# Approximate values from a learned model

Sr2AuZn3 (Fmmm) / ML-r2SCAN meta-GGA / ΔEf -0.42 eV/atom
crystalline Hf3Ni on amorphous ZrO2 / ML-r2SCAN meta-GGA (remark: a learned potential made the glass) / unrelaxed W_sep 4.56 J/m2
SnTe2 (Pa-3) / ML-r2SCAN+rVV10 / ΔEf -0.10 eV/atom
hafnium scandium copper phosphide HfSc3Cu6P8 (Immm) / ML-r2SCAN meta-GGA / plasma energy ħω_p 3.07 eV
Cr2WO4Cl4 (I41/amd) / ML-r2SCAN+U (remark: without LO-TO splitting) / ω_max(Γ) 989 1/cm
HfTa5C6 (P2/m) / ML-r2SCAN meta-GGA / plasma energy ħω_p 6.69 eV
Ru3Zn2B4 (I4/mmm), (103) surface / ML-r2SCAN meta-GGA / work function 4.71 eV
InAs0.75Sb0.25/In0.1875Ga0.8125As0.0625P0.125Sb0.8125 on GaSb(001) / ML-HSE06 with spin–orbit coupling (remark: this method failed a lab check) / hole barrier from InAs0.75Sb0.25 into In0.1875Ga0.8125As0.0625P0.125Sb0.8125 -0.23 eV
largely disordered LaPt on amorphous HfSiO4 with 7 O/nm² between them / ML-r2SCAN meta-GGA (remark: a learned potential made the glass) / unrelaxed W_sep 2.40 J/m2
VCr intermetallic (Cmmm), (100) slab / an ML model of the study of adsorption in HSE06+D4 (starting from r2SCAN+rVV10's structures) / sulfur adsorption energy E_ads at the HSE06-D4 level -3.63 eV
amorphous Te0.49Al0.27Ca0.24O1.243N0.255 / ML-r2SCAN+rVV10 (remark: a learned potential made the glass) / formation energy per atom (E_form) -1.93 eV/atom
magnesium chromium vanadium sulfide MgCr2V2S8 (Imm2) / ML-r2SCAN meta-GGA / CBM effective mass 2.71 m_0
ZnCdSe (Zn content 31.25%)–GaAs heterointerface grown on InP(001) / ML-HSE06 with spin–orbit coupling (remark: this method failed a lab check) / hole barrier from Zn0.3125Cd0.6875Se into GaAs -0.92 eV
amorphous Co66Si34 oxynitride with 37% N / ML-r2SCAN meta-GGA (remark: a learned potential made the glass) / zero-frequency dielectric constant 11.3
O9Si4Sr (P321) / ML-HSE06 hybrid DFT / high-frequency relative permittivity 2.75
Nd4O7SSi2Te2 (I4_1/amd) / ML-HSE06 hybrid DFT (remark: 4f levels left out) / estimated energy gap 2.81 eV
Sc (P6/mmm), dilute Ga dopant / ML-r2SCAN meta-GGA / heat of solution ΔH_sol from the pure element -1.28 eV
amorphous 45.7Al2O3-45SiO2-9.3Y2O3 (mol%) / an ML model of a learned potential / density ρ 3.01 g/cc
HfOs on H-terminated diamond(001) / ML-r2SCAN with HSE06 band edges (remark: this method failed a lab check) / electron Schottky barrier 4.44 eV
single-layer GeSe contacted by Ta(111) / ML-r2SCAN+rVV10 with HSE06 band edges (remark: this method failed a lab check) / electron Schottky barrier 1.17 eV
Tl2B2Se7 (C2/c) / ML-r2SCAN+rVV10 / CBM effective mass 0.75 m_0
sodium indium iridium sulfide Na2InIrS4 (R-3m), for T = 300 K / ML-r2SCAN meta-GGA / lattice thermal conductivity without isotope scattering 4.5 W/m·K
Ru10Ge3Si3 (P-62m) / ML-r2SCAN meta-GGA / estimated energy gap 0.00 eV
Cu3Au(111) on KTaO3(110) (cubic perovskite structure) / ML-r2SCAN+rVV10 with HSE06 band edges / electron Schottky barrier -0.29 eV
Sb(0001)/Si-terminated La2SiO5(010) stack / ML-r2SCAN+rVV10 with HSE06 band edges / electron Schottky barrier 2.84 eV
C2/m Al2O3(100) on Cmce Bi2TeO6(010) / ML-r2SCAN+rVV10 with HSE06 band edges / hole barrier from Al2O3 into Bi2TeO6 -0.18 eV
SrMg2Al9 intermetallic (R-3m), interchange of one Al atom and one Sr atom, charge: 0 / ML-r2SCAN meta-GGA / formation energy of a pair of neighbouring anti-site defects 1.71 eV
F-43m NiMnSb(111) on Fddd RuAl2(001) / ML-r2SCAN+rVV10 with HSE06 band edges (remark: this method failed a lab check) / electron Schottky barrier 0.78 eV
Sb in the Au matrix (T = 700 K) / ML-r2SCAN meta-GGA / grain boundary segregation free energy -0.34 eV
amorphous Hf51Zr30Li11Si8 oxide / ML-r2SCAN+rVV10 (remark: a learned potential made the glass) / formation energy per atom (E_form) -3.57 eV/atom
In0.25Ga0.75As0.75Sb0.25–In0.875Al0.125As0.3125P0.6875 heterointerface grown on GaAs(001) / ML-HSE06 with spin–orbit coupling (remark: this method failed a lab check) / electron barrier from In0.25Ga0.75As0.75Sb0.25 into In0.875Al0.125As0.3125P0.6875 0.04 eV
As2Mg2O14Te2Zn3 (P2_1/c) / ML-r2SCAN meta-GGA / estimated energy gap 3.95 eV